These calculated values have been blurred a little, so none is exact.

As for a zirconium vacancy paired with a hafnium substitutional on zirconium (V_Zr–Hf_Zr) in monoclinic ZrO2 (remark: the host may rearrange around Hf_Zr–v_Zr(-1); Hf_Zr–v_Zr can rearrange into a lower defect; the host may rearrange around v_Zr(-1); v_Zr can rearrange into a lower defect), the pair binding energy (Hf_Zr[0] + V_Zr[-1] ⇌ (Hf_Zr–V_Zr)[-1], positive if bound) with approximate HSE06 comes out at 0.16 eV.
Question: For a tellurium substitutional on arsenic paired with a boron substitutional on gallium (Te_As–B_Ga) in zinc-blende GaAs, what is the pair binding energy (EF at the CBM, positive if bound) in approximate HSE06? Answer: about -0.1 eV.
We report the approximate HSE06 pair binding energy (EF at the VBM, positive if bound) for interstitial fluorine paired with a sulfur substitutional on oxygen (F_i–S_O) in low quartz (SiO2) (remark: S_O–F_i(+3) can rearrange into a lower defect; S_O–F_i(+3) may not be converged; the host may rearrange around S_O–F_i(+3); S_O(+2) may not be converged; the host may rearrange around S_O(+2); F_i(+1) can rearrange into a lower defect; F_i can rearrange into a lower defect) as about 2.1 eV.
The value we adopt for the approximate r2SCAN pair binding energy (V_Al[0] + H_i[+1] ⇌ (V_Al–H_i)[+1], positive if bound) of interstitial hydrogen paired with an aluminum vacancy (H_i–V_Al) in rhombohedral perovskite LaAlO3 (remark: the host may rearrange around v_Al–H_i(+1)) is about 1.93 eV.
Approximate r2SCAN puts the pair binding energy (Si_Ga[+1] + Si_Ga[+1] ⇌ (Si_Ga–Si_Ga)[+2], positive if bound) for Si on Ga's site next to Si on Ga's site in zinc-blende GaAs (F-43m) at -0.43 eV.
Method: approximate HSE06; property: pair binding energy (EF at the CBM, positive if bound); structure: O on C's site next to Ti on Si's site in 4H-SiC (P63mc); value: about 1.7 eV.
Approximate HSE06 pair binding energy (C_O[+2] + Ga_Si[-1] ⇌ (C_O–Ga_Si)[+1], positive if bound) for C on O's site next to Ga on Si's site in α-quartz SiO2 (P3221) (remark: C_O–Ga_Si(+1) has rearranged away from the named sites; C_O–Ga_Si can rearrange into a lower defect): about 4.5 eV.
The predicted pair binding energy (Si_In[+1] + V_In[-3] ⇌ (Si_In–V_In)[-2], positive if bound) for an indium vacancy paired with a silicon substitutional on indium (V_In–Si_In) in cubic In2O3, using approximate HSE06, is about 1.9 eV.
